These calculated values have been blurred a little, so none is exact

Within approximate HSE06, Si on Al's site next to Y on Al's site in wurtzite AlN is found to have a binding energy (positive if they attract) (Si_Al(-1) + Y_Al(0) → Si_Al–Y_Al(-1)) of 0.36 eV.
The Al_Zr-F_O pair in HfZrO4 (space group Pc) (an ordered alloy) was studied in approximate HSE06, where its charge-conserving binding energy for Al_Zr(-1) + F_O(-1) → Al_Zr–F_O(-2) equals 0.21 eV.
Within approximate HSE06, a single Si atom replacing C next to one B atom in place of a host C atom in 4H-SiC is found to have a binding energy when E_F lies at mid-gap of 0.09 eV.
Within approximate HSE06, a Hf_In substitution next to a F atom at an interstitial site in InGaZnO4 (space group P2/m) (an ordered alloy) (remark: Hf_In–F_i can rearrange into a lower defect; F_i can rearrange into a lower defect) is found to have a pair binding energy at total charge 0 of 1.08 eV.
A complex of a C atom occupying a B site and a V_N vacancy in cubic BN was studied in approximate HSE06 (remark: C_B–v_N can rearrange into a lower defect; v_N can rearrange into a lower defect), where its binding energy of the complex formed via C_B(+1) + v_N(+1) → C_B–v_N(+2) equals -0.34 eV.
Within approximate HSE06, the Ti_Hf-N_i complex in monoclinic HfO2 (remark: Ti_Hf–N_i can rearrange into a lower defect; N_i can rearrange into a lower defect) is found to have a binding energy (attraction positive) for Ti_Hf(0) + N_i(+3) → Ti_Hf–N_i(+3) of 0.83 eV.